Values estimated by a neural network for possibly hypothetical materials (not simulated directly):

Mo3Fe2 (P4/m)
functional: ML-DFT-r2SCAN
predicted bandgap energy: 0.00 eV